Values estimated by a neural network for real and hypothetical materials

Formula; Symmetry; Functional; Imaginary part of the dielectric constant due to interband transitions at 1 eV
CaAg2Al; Pnma; ML-r2SCAN; 40.6
Ca-Ir-Zn compound Ca3Ir2Zn7; I4/mmm; ML-r2SCAN; 27.8